# Properties predicted by machine learning (not calculations)

Crystal; Space group; Functional; Predicted band gap [eV]
Zn3(PO4)2; R-3m; ML-HSE06; 5.27
In3AlP4; P-43m; ML-HSEsol; 2.06
ScGaO3; P63cm; ML-DD-RSH-CAM with spin-orbit coupling; 6.35
F6InKRb2; C2/c, #15; ML-DD-r2SCANH with spin-orbit coupling; 10.97